According to ML-r2SCAN, the (100) facet of antimony oxybromide (SbOBr) [P2_1/c, monoclinic] (from the bulk band edges) has an IP of 6.7 eV.
At the ML-r2SCAN level, the a-ZrO2–crystalline NbTaC2 interface, with 2 interfacial O atoms per nm² (remark: a learned potential made the glass; this method failed a lab check) shows a gate electrode EWF of 4.6 eV.
At the ML-r2SCAN+rVV10 with HSE06 band edges level, the ML arsenene/Cd(10-10) interface (remark: this method failed a lab check) shows an n-type Schottky barrier of 0.6 eV.
According to ML-PBE0, rubidium perbromate (RbBrO4) [Pnma, orthorhombic] has an electronic contribution to the dielectric constant of 2.2.